These calculated values have been blurred a little, so none is exact

compound & space group & system & theory & remark & result \\
\hline
zinc-blende AlAs & - & tellurium at an arsenic site paired with a V_Al vacancy & approximate HSE06 & v_Al can rearrange into a lower defect & binding energy (positive if they attract) (Te_As(+1) + v_Al(-2) → Te_As–v_Al(-1)) 0.96 eV \\
β-Ga2O3 & - & Si_Ga-V_O complex & approximate HSE06 & - & energy gain upon Si_Ga(+1) + v_O(0) → Si_Ga–v_O(+1) -1.17 eV \\
4H-SiC & - & first-neighbour pair formed by Be substituting for Si and Mg substituting for Si & approximate HSE06 & - & binding energy (positive if they attract) (between neutral defects) 0.65 eV \\
rutile SnO2 & P42/mnm & Zn at a site normally held by Sn next to the Zn_Sn substitutional defect & approximate HSE06 & the host may rearrange around Zn_Sn–Zn_Sn(-2) & pair binding energy (Zn_Sn(-1) + Zn_Sn(-1) → Zn_Sn–Zn_Sn(-2)) 1 eV \\